These calculated values have been blurred a little, so none is exact

Compound	Space group	System	Theory	Remark	Result
4H-carborundum	-	C-on-Si antisite defect paired with a Ga-on-Si substitution	approximate HSE06	-	pair binding energy (C_Si^{0} + Ga_Si^{-1} -> (C_Si-Ga_Si)^{-1}, positive if bound) 0.24 eV
ferroelectric orthorhombic hafnium(IV) oxide	-	Si-on-Hf substitution paired with a Ti-on-Hf substitution	approximate HSE06	Si_Hf–Ti_Hf(-4) may not be converged	(-3/-4) CTL above the VBM 5.18 eV
rutile tin(IV) oxide	P42/mnm	Ga-on-Sn substitution paired with a Ga-on-Sn substitution	approximate HSE06	-	pair binding energy (Ga_Sn^{-1} + Ga_Sn^{0} -> (Ga_Sn-Ga_Sn)^{-1}, positive if bound) 0.85 eV
anatase titanium(IV) oxide	-	F-on-O substitution paired with the O vacancy	approximate HSE06	-	pair binding energy (Fermi level at the host's own trapped hole's level, positive if bound) -0.09 eV
monoclinic zirconium(IV) oxide	-	Cl-on-O substitution paired with the O vacancy	approximate HSE06	-	pair binding energy (neutral pair from neutral constituents, positive if bound) 0.49 eV
alpha-aluminum(III) oxide	-	La-on-Al substitution paired with an O interstitial	approximate HSE06	-	pair binding energy (La_Al^{0} + O_i^{+1} -> (La_Al-O_i)^{+1}, positive if bound) 1.02 eV
carbon	Fd-3m	Al substitutional paired with a Sn substitutional	approximate HSE06	-	pair binding energy (Al_C^{0} + Sn_C^{0} -> (Al_C-Sn_C)^{0}, positive if bound) 0.9 eV
hafnium zirconate	Pc	Zr vacancy, ordered arrangement of the alloy atoms	approximate HSE06	v_Zr can rearrange into a lower defect	(-2/-4) CTL below the CBM 3.48 eV
α-quartz germanium(IV) oxide	P3121	F-on-O substitution paired with a F-on-O substitution	approximate HSE06	-	pair binding energy (Fermi level at the host's own trapped hole's level, positive if bound) -0.56 eV
indium gallium zinc oxide	P2/m	W-on-In substitution paired with the Ga vacancy, ordered arrangement of the alloy atoms	approximate HSE06	W_In–v_Ga can rearrange into a lower defect	(+2/+1) CTL above the VBM 1.19 eV
wurtzite gallium mononitride	P63mc	Mn-on-Ga substitution paired with a Ga interstitial	approximate HSE06	Mn_Ga–Ga_i(+1) has rearranged away from the named sites	pair binding energy (neutral pair from neutral constituents, positive if bound) 3.31 eV
rhombohedral perovskite lanthanum aluminium oxide	-	Ca-on-La substitution paired with a F-on-O substitution	approximate HSE06	-	pair binding energy (neutral pair from neutral constituents, positive if bound) 4.64 eV
diamond cubic Si	Fd-3m	In on Si's site next to Se on Si's site	approximate HSE06	at or just beyond a band edge in HSE06	(0/-1) CTL above the VBM 1.12 eV
diamond-cubic germanium	-	Al substitutional paired with interstitial F	approximate HSE06	-	(0/-2) CTL above the VBM 0.15 eV
MoS2	P63/mmc	Ti migration by the interstitial mechanism, bulk 2H, charge +2, unpaired electrons: 2	approximate HSE06	r2SCAN's barrier changed by -0.16 eV from the smaller supercell to the larger, so it may not be converged in the cell's size	migration barrier within the (0 0 1) plane 0.97 eV
β-trisilicon tetranitride	P63/m	B-on-Si substitution paired with a B-on-Si substitution	approximate HSE06	the host may rearrange around B_Si–B_Si(0)	(0/-1) CTL above the VBM 1.87 eV
wurtzite AlN	P63mc	S on N's site next to Zr on Al's site	approximate HSE06	-	(+1/0) CTL above the VBM 3.75 eV
rock-salt magnesium monoxide	Fm-3m	Pd interstitial migration, charge state 0	approximate HSE06	-	3D migration barrier 0.33 eV